Sn(101)/single-layer WSi$_{2}$N$_{4}$ contact | ML-r2SCAN+rVV10 with HSE06 band edges (remark: this method failed a lab check) | electron barrier: 1.1 eV
Fe(110)/single-layer MoTe$_{2}$ contact | ML-r2SCAN+rVV10 with HSE06 band edges (remark: this method failed a lab check) | electron barrier: 0.7 eV
monolayer Bi2Se3 on Tl(0001) | ML-r2SCAN+rVV10 with HSE06 band edges (remark: this method failed a lab check) | electron barrier: -0.9 eV
VSe$_{2}$/single-layer PtSe$_{2}$ contact | ML-r2SCAN+rVV10 with HSE06 band edges (remark: this method failed a lab check) | electron barrier: 1.0 eV
monolayer phosphorene on Nb2CS2 | ML-r2SCAN+rVV10 with HSE06 band edges (remark: this method failed a lab check) | electron barrier: 1.3 eV
monolayer ZrSe3 on Ag(100) | ML-r2SCAN+rVV10 with HSE06 band edges (remark: this method failed a lab check) | electron barrier: 0.3 eV
TaC(100)/single-layer SnS contact | ML-r2SCAN+rVV10 with HSE06 band edges (remark: this method failed a lab check) | electron barrier: 0.5 eV
Ti$_{3}$C$_{2}$Cl$_{2}$/single-layer PbI$_{2}$ contact | ML-r2SCAN+rVV10 with HSE06 band edges (remark: this method failed a lab check) | electron barrier: 0.4 eV
monolayer MoSSe (Se side down) on HfSiS | ML-r2SCAN+rVV10 with HSE06 band edges (remark: this method failed a lab check) | electron barrier: 1.2 eV
monolayer ZrS2 on Ir(111) | ML-r2SCAN+rVV10 with HSE06 band edges (remark: this method failed a lab check) | electron barrier: 0.7 eV
Os(0001)/single-layer α-In$_{2}$Se$_{3}$ (octahedral In down) contact | ML-r2SCAN+rVV10 with HSE06 band edges (remark: this method failed a lab check) | electron barrier: -0.2 eV
Ga(010)/single-layer GeS contact | ML-r2SCAN+rVV10 with HSE06 band edges (remark: this method failed a lab check) | electron barrier: 1.0 eV
VN(100)/single-layer BiOCl contact | ML-r2SCAN+rVV10 with HSE06 band edges (remark: this method failed a lab check) | electron barrier: -0.4 eV
monolayer α-In2Se3 (tetrahedral In down) on In(001) | ML-r2SCAN+rVV10 with HSE06 band edges (remark: this method failed a lab check) | electron barrier: 0.2 eV
Co(10$\bar{1}$0)/single-layer Bi$_{2}$Se$_{3}$ contact | ML-r2SCAN+rVV10 with HSE06 band edges (remark: this method failed a lab check) | electron barrier: -0.6 eV
monolayer HfSe2 on Ir(111) | ML-r2SCAN+rVV10 with HSE06 band edges (remark: this method failed a lab check) | electron barrier: 0.4 eV
Bi(01$\bar{1}$2)/single-layer h-BN contact | ML-r2SCAN+rVV10 with HSE06 band edges (remark: this method failed a lab check) | electron barrier: 2.9 eV
VSe$_{2}$/single-layer ZrSe$_{2}$ contact | ML-r2SCAN+rVV10 with HSE06 band edges (remark: this method failed a lab check) | electron barrier: 0.4 eV
ZrTe$_{2}$/single-layer PtS$_{2}$ contact | ML-r2SCAN+rVV10 with HSE06 band edges (remark: this method failed a lab check) | electron barrier: 0.8 eV
Pb(100)/single-layer MoTe$_{2}$ contact | ML-r2SCAN+rVV10 with HSE06 band edges (remark: this method failed a lab check) | electron barrier: 0.5 eV
1T-TaS$_{2}$/single-layer h-BN contact | ML-r2SCAN+rVV10 with HSE06 band edges (remark: this method failed a lab check) | electron barrier: 3.9 eV
TiS$_{2}$/single-layer MoSSe (Se side down) contact | ML-r2SCAN+rVV10 with HSE06 band edges (remark: this method failed a lab check) | electron barrier: 1.8 eV
monolayer GaTe on Pd(110) | ML-r2SCAN+rVV10 with HSE06 band edges (remark: this method failed a lab check) | electron barrier: 1.0 eV
NbC(100)/single-layer MoSi$_{2}$N$_{4}$ contact | ML-r2SCAN+rVV10 with HSE06 band edges (remark: this method failed a lab check) | electron barrier: 0.0 eV